Values estimated by a neural network for real and hypothetical materials (not simulated directly).

ML-DFT-r2SCAN predicts that non-crystalline Ni0.71Co0.29 (remark: a learned potential made the glass) has a per-atom formation energy of 0.09 eV atom⁻¹.